Neural-network predictions for real and hypothetical materials (not first-principles results):

When a VP4/AlN (10-10) Schottky contact is calculated with ML-r2SCAN with HSE06 band edges (remark: this method failed a lab check), the electron barrier is 2.24 eV.
We ran ML-DFT (r2SCAN) on Co1 Ni1 Pd2 (space group P-1) and found that its predicted band gap is 0.00 eV.
We ran ML-DFT (r2SCAN) on the (112) surface of Rb2Li4O3 (space group I4/mmm) and found that its ionization potential is 2.27 eV.
We ran ML-DFT (r2SCAN) on Ta1 Te3 V1 (space group F-43m) and found that its resistivity at 300 K is 202 μΩ cm.
When BiPuO4 (space group C2) is calculated with ML-DFT (r2SCAN), the static dielectric constant is 32.4.
We ran ML-r2SCAN+rVV10 on GeSbTe glass (atomic ratio Ge:Sb:Te = 14:16:70) (remark: a learned potential made the glass) and found that its Young's modulus is 21.1 GPa.
When Ac1 Ga1 Ge3 Pd2 Zr1 (space group Pc) is calculated with ML-DFT (PBEsol), the predicted band gap is 0.00 eV.
We ran ML-r2SCAN+rVV10 with HSE06 band edges on the monoclinic SrGeO3 (11-1)/monoclinic SrSiO3 (100) heterojunction, fit 4 and found that its valence offset (film less substrate) is -0.29 eV.
We ran ML-DFT (r2SCAN) on amorphous ZrO2 covered by AgSi3 (remark: a learned potential made the glass) and found that its unrelaxed work of separation is 1.83 J/m².
When Ce1 Cu2 F8 K1 (space group I422) is calculated with ML-r2SCAN+U, the formation energy is -2.93 eV/atom.
We ran ML-r2SCAN+rVV10 on a film of Ir (111) on Ta3N5 (110) (remark: this method failed a lab check) and found that its work of separation is 2.05 J/m².
When Hf21.2La20.4O29.2N29.2 glass is calculated with ML-r2SCAN+rVV10 (remark: a learned potential made the glass), the density is 7.87 g/cm³.
We ran ML-DFT (r2SCAN) on HfZr2Ta5Si3N (space group R-3m) and found that its bulk modulus is 192 GPa.
When Mg16Sn15SiO48 (space group R3) (at 300 K) is calculated with ML-r2SCAN+U, the isotopically pure lattice thermal conductivity is 10.0 W/(m K).
We ran ML-DFT (r2SCAN) on C5 Hf1 Mn2 Mo1 Zr2 (space group P3m1) and found that its formation energy is -0.52 eV/atom.
When Ac2 Ca1 Tl1 (space group Fm-3m) is calculated with ML-DFT (r2SCAN), the predicted band gap is 0.00 eV.
We ran ML-DFT (r2SCAN) on Na2Ir(CH2)3 (space group P-1) and found that its hole mass is 3.05 m_e.
When PbMgI4 (space group C2) is calculated with ML-r2SCAN+rVV10, the bulk modulus is 14.1 GPa.
We ran ML-DFT (r2SCAN) on Ag1 O5 P1 Sn1 (space group C2/c) and found that its hole mass is 7.1 m_e.
We ran ML-DFT (r2SCAN) on amorphous SiO2/HfO2 with an oxide layer of 75% Sm and 25% B (remark: a learned potential made the glass; this method failed a lab check; the HfO2 is largely crystalline) and found that its threshold shift is -0.404 V.
We ran ML-r2SCAN+rVV10 with HSE06 band edges on a film of Rh (111) on ThO2 (110) and found that its electron barrier is 3.48 eV.
We ran ML-DFT (r2SCAN) on ScZr2C (space group P4mm) and found that its formation energy is -0.43 eV/atom.
When Pmn21 Cu2CdSiS4(110) on Pmc21 AlGaN2(010) [wurtzite (10-10)] is calculated with ML-r2SCAN+rVV10 with HSE06 band edges, the valence offset (film less substrate) is 1.29 eV.
We ran ML-DFT (r2SCAN) on Pt1 S8 Sn3 (space group P-3m1) and found that its formation energy is -0.48 eV/atom.
When K2 Se3 Sn2 (space group I2_13) is calculated with ML-r2SCAN+rVV10 (remark: without LO-TO splitting), the highest zone-center phonon is 211 cm-1.
We ran ML-DFT (r2SCAN) on an Al7 F2 Zn1(111) slab (space group Pm-3m) and found that its surface energy is 0.52 J/m2.
We ran ML-r2SCAN+rVV10 on Sr4PdP2 (space group I-42d) and found that its shear modulus is 24.2 GPa.
We ran ML-r2SCAN+rVV10 on Al1 C8 N1 Si8 (space group P3m1) (temperature: 300) and found that its mean lattice thermal conductivity with one isotope of each element at 300 K by the Boltzmann equation in r2SCAN is 321 W/(m K).
We ran ML-DFT (r2SCAN) on In3 Y5 (space group I4/mcm) and found that its plasma frequency is 1.72 eV.
When Ga1 Rh4 Sn1 Ti2 (space group R-3m) is calculated with ML-DFT (r2SCAN), the shear modulus is 47.2 GPa.
We ran ML-r2SCAN+rVV10 on Co2H10C4O5 (space group Fm-3m) and found that its shear modulus is 15.3 GPa.
When Gd1 O6 V3 (space group C2/m) is calculated with ML-DFT (r2SCAN), the formation energy is -2.89 eV/atom.